Values estimated by a neural network for materials that may not exist (not calculations):

Calculations on a (010)-oriented SrMgCd2S4 surface in Pc, #7 with ML-r²SCAN+rVV10 yield an ionization potential of 5.82 eV.
With ML-DFT-r2SCAN, we obtain for a (010)-oriented Dy4SiGe3O14 surface in Pbam, #55 (remark: 4f levels left out) an ionization potential of 5.99 eV.
With ML-DFT-r2SCAN, we obtain for the (101) surface of KCd2GaO4 in I-42m an ionization potential of 4.63 eV.
Calculations on a (0001)-oriented Sr3As4O12Cl2 surface in P-3, #147 with ML-r²SCAN+rVV10 yield an ionization potential of 8.26 eV.
Calculations on a (201)-oriented LiMg2BiSe4 surface in Cmmm, #65 with ML-DFT-r2SCAN yield an ionization potential of 5.04 eV.
Calculations on a (101)-oriented Ca3Y2Lu2Hg3O12 surface in I4/mmm, #139 with ML-DFT-PBEsol yield an ionization potential of 5.08 eV.
With ML-r²SCAN+rVV10, we obtain for a (130)-oriented CaNaBr3 surface in Cmcm, #63 an ionization potential of 6.54 eV.
With ML-r²SCAN+rVV10, we obtain for a (100)-oriented CsAgSnTe2 surface in Pnma, #62 an ionization potential of 3.61 eV.